Compound, Symmetry, System, Theory, Remark, Result
P6 Sn2 Sr5, No. 55, -, ML-r2SCAN+rVV10, -, electron effective mass m* 0.231 m0
SrAg₂H₁₄C₁₃SeO₄, No. 11, -, ML-r2SCAN+rVV10, -, electron effective mass m* 1.63 m0
Fe1 Ir3, No. 139, (213) slab, ML-r2SCAN, -, work function 4.87 eV
Pt1 Sn1 Y1, No. 216, (331) slab, ML-RPBE, -, nitrogen adsorption energy calculated with the RPBE functional 0.09 eV
Ga2 In1 P3, No. 9, (010) slab, ML-r2SCAN, -, ionization potential 5.50 eV
Y, No. 141, dilute In impurity, ML-r2SCAN, -, solution energy E_sol (elemental solute reference) -1.29 eV
Bi1 Ga1 Hf2 O16 Ti4, No. 2, -, "an ML model of a calculation of effective masses (r2SCAN on HSE06's structure, without spin-orbit coupling)", -, mean hole effective mass mh* 3.4 m0
Dy2 S1 Se2, No. 71, (001) slab, ML-r2SCAN+rVV10, 4f levels left out, ionization potential 5.99 eV